Values estimated by a neural network for materials that may not exist

formula & space group & case & functional & surface energy [J m-2] \\
\hline
Sr5ZnGaGe & Imm2 & (100) surface & ML-r2SCAN & 0.54 \\